Estimates from a network trained on simulations for known or invented materials.

Calculations on amorphous 24.6Sc2O3–46.2SiO2–16.9Y2O3–12.3Ta2O5 (mol%) with ML-r2SCAN meta-GGA (remark: a learned potential made the glass) yield an estimated band gap including tail states of 4.15 eV.